Machine-learning estimates, not calculations

ML-HSE06 predicts that a complex of substitutional As on the B sublattice and K at a B site in BN (F-43m) (remark: shallow levels aren't counted) has a transition level below conduction band (+1/0) of 4.24 eV.

ML-HSE06 predicts that Cd at a site normally held by Hf adjacent to an extra O atom between lattice sites in monoclinic HfO2 (P21/c) (remark: shallow levels aren't counted) has a CBM-referenced depth of ε(0/-1) of 4.11 eV.

ML-HSE06 gives the Sr_In-C_i pair in cubic In2O3 (remark: shallow levels aren't counted) a +3/+1 thermodynamic level below the CBM of 0.34 eV.

estimated HSE06 gives Fe on La's site next to Sn on La's site in rhombohedral LaAlO3 (remark: shallow levels aren't counted) a E_C − ε(-3/-4) of 0.01 eV.

ML-estimated HSE06 gives calcium replacing a lanthanum atom paired with an extra, interstitial oxygen atom in hexagonal La2O3 (remark: shallow levels aren't counted) a ε(-1/-3) measured down from the conduction band edge of 2.95 eV.

ML-predicted HSE06 predicts that the first-neighbour pair formed by the Ga-on-Zn substitution and the Zn_i defect in wurtzite ZnO (P63mc) (remark: shallow levels aren't counted) has a transition level below conduction band (+3/+1) of 0.26 eV.

surrogate HSE06 gives Sn substituting for Al in the first coordination shell of the C_i defect in α-Al2O3 (remark: shallow levels aren't counted) a transition level below conduction band (+3/+2) of 6.09 eV.

surrogate HSE06 gives the Sr-on-Si substitution paired with interstitial F at nearest-neighbour distance in HfSiO4 (I41/amd) (remark: shallow levels aren't counted) a distance of the +2/+1 level below the conduction band of 6.6 eV.

estimated HSE06 gives the nearest-neighbour pair of Re at a site normally held by Si and a single F atom replacing O in low quartz (SiO2) (remark: shallow levels aren't counted) a transition level below conduction band (+2/+1) of 4.95 eV.

surrogate HSE06 predicts that Li at an interstitial site as a nearest neighbour of O substituting for Ge in SiGe, ordered as zinc blende (the real alloy is random) (remark: shallow levels aren't counted) has an energy of the +1/0 transition below the conduction band bottom of 0.44 eV.

ML-estimated HSE06 predicts that the nearest-neighbour pair of I on the O sublattice and substitutional Ca on the Sn site in rutile SnO2 (remark: shallow levels aren't counted) has a depth of the +3/+1 level below the CBM of 2.06 eV.

estimated HSE06 predicts that substitutional P on the O site next to the Hf_Ga substitutional defect in β-Ga2O3 (C2/m) (remark: shallow levels aren't counted) has a transition level below conduction band (+2/0) of 1.95 eV.